None of the values below was calculated or measured; each is a machine-learned estimate of what the named method would yield. Some random noise has been added.

The pair binding energy (energy of the isolated neutral defects minus that of the neutral pair) for a complex of the Pt_i defect and a single Co interstitial at nearest-neighbour separation in cubic BN, according to ML-estimated HSE06, is 3.5 eV.
The ML-estimated HSE06 pair binding energy (neutral charge states, negative if unbound) for the nearest-neighbour pair of the Ru_i defect and the Al interstitial in InGaAs2 is about 1.4 eV.
The table lists the ML-estimated HSE06 neutral-pair binding energy for tetragonal SrTiO3 with an interstitial Nb atom sitting right next to C at a site normally held by Ti as 3.7 eV.
[ML-estimated HSE06] The binding energy (drop in energy from two distant neutral defects to one neutral pair) for the Cd monovacancy and Bi at a site normally held by Te side by side in zinc-blende CdTe is 0.0 eV.
Here the binding energy (drop in energy from two distant neutral defects to one neutral pair) for an extra Zn atom between lattice sites next to Bi substituting for F in fluorite CaF2 is given by ML-estimated HSE06 as 3.3 eV.
ML-estimated HSE06 puts the neutral complex binding energy for the first-neighbour pair formed by Al occupying one Ga site and the Co_i defect in GaP at 0.66 eV.
As for an extra Ti atom between lattice sites and the H_i defect on neighbouring sites in InP, the neutral binding energy (referenced to the two isolated neutral defects, positive if pairing is favoured) with ML-estimated HSE06 comes out at 1.37 eV.
Note that the ML-estimated HSE06 defect-pair binding energy (all species neutral, positive for attraction) for the nearest-neighbour pair of Fe occupying one In site and a single Cu atom replacing In in bixbyite In2O3 is 0.1 eV.
The entry for a single Na interstitial in the first coordination shell of the C_O substitutional defect in θ-Al2O3 records the ML-estimated HSE06 neutral binding energy (referenced to the two isolated neutral defects, positive if pairing is favoured) as 2.57 eV.
For the complex binding energy (sum of the two neutral formation energies minus that of the neutral pair) for Se substituting for S adjacent to the Cr_i defect in bulk 2H-WS2, the ML-estimated HSE06 value is 0.57 eV.
